Values estimated by a neural network for materials that may not exist (not first-principles results)

ML-r²SCAN+rVV10 with HSE06 band edges run on monolayer GaS/ZrC(100) (remark: this method failed a lab check) finished: electron barrier height = 0.35 eV